| Crystal | Symmetry | Case | Theory | Work function φ [eV] |
|---|---|---|---|---|
| NaTa₂B₆ | P6/mmm, no. 191 | (112̄1) slab | ML-r2SCAN | 4.1 |